# Values estimated by a neural network for real and hypothetical materials

When CuGeTe₃ in P2₁/c, monoclinic is calculated with ML-r2SCAN+U+rVV10, the estimated band gap is 0.1 eV.